Formula, Space group, Theory, Refractive index n in the crystallographic c direction at λ = 589 nm
RbNaSeO3, P-3m1, ML-r²SCAN shifted to the HSE06 gap, 1.64